# Learned estimates of DFT results

| crystal | space group | system | method | remark | result |
|---|---|---|---|---|---|
| bct indium | - | silicon dissolved at low concentration | ML-DFT (r2SCAN) | - | ΔH_sol (elemental solute reference) 1.24 eV |
| LaBr3 (10-10)/BaSnO3 (110), fit 2 | - | - | ML-r²SCAN+rVV10 | this method failed a lab check | work of interfacial separation 0.73 J/m2 |
| In0.125Ga0.875As/MgSe interface, strained to Hg0.3125Mg0.6875Se (001) | - | - | ML-HSE06 + spin-orbit coupling | this method failed a lab check | band offset VBM(first layer) − VBM(second layer) 1.90 eV |
| amorphous SiO2/HfO2 with a mixed-oxide dipole layer (75% Ca, 25% Ba) | - | - | ML-DFT (r2SCAN) | a learned potential made the glass; this method failed a lab check; the HfO2 is largely crystalline | threshold-voltage change (ΔVTH) -1.045 V |
| non-crystalline B62C5H19Si14 (2.343 g/cm3) | - | - | ML-r²SCAN+rVV10 | a learned potential made the glass | Young's modulus (Y) 229 GPa |
| Ta2MgSn3 (10-10) surface | P63/mmc | - | ML-DFT (r2SCAN) | - | work function φ 4.11 eV |
| rock salt-structured TaN (110) with a Pt3Sn (111) overlayer | - | - | ML-r²SCAN+rVV10 | this method failed a lab check | work of separation (WoS) 3.79 J/m2 |
| CsZnMnF6 | C2/m | - | ML-r²SCAN+U | - | E_f -2.84 eV per atom |
| Pt2Sn3 on an InGaP2 (110) substrate | - | - | ML-r²SCAN with HSE06 band edges | this method failed a lab check | n-type Schottky barrier height 0.98 eV |
| TaNbO5 | P21/c | vacant O site (Va_O), growth conditions giving the lowest defect formation energy | ML-r²SCAN with HSE06 band edges | further charges may be stable | formation energy (EF = Eg/2) -1.11 eV |
| Ba2Cu2USe5 (20-1) surface | C2/m | from the bulk band edges | ML-DFT (r2SCAN) | - | ionization energy 4.85 eV |
| non-crystalline TiO2-TeO2 (molar ratio 80:20) | - | - | an ML model of a learned potential | - | volumetric mass density 4.38 g/cm3 |